Estimates, from a fitted model

For each compound: ML-estimated ionization energy [eV]; ML-estimated incompressibility [GPa]; ML-estimated static dielectric constant; ML-estimated coefficient of thermal expansion [10⁻⁶ K⁻¹]
InCaO$_{2}$F$_{4}$ = 8.1 35.6 6.5 18
CH$_{5}$N$_{2}$MnBr$_{3}$ = 6.3 15.9 5.6 26
Ge0.06Sn2.94N4 = 6.0 171 17 6.5
Eu$_{6}$TeH$_{16}$N$_{2}$Cl$_{2}$ = 3.9 30.8 9 21
Lu$_{2}$Rb$_{3}$Br$_{9}$ (P$\bar{3}$m1) = 6.9 14.9 7.5 32
WBi$_{6}$O$_{12}$ = 5.9 70 58 13
SnMgP$_{2}$ = 5.7 63 11 4.6
K$_{2}$B$_{2.85}$Bi$_{0.15}$SbO$_{8}$ (P2$_{1}$/c) = 6.1 54 7.4 18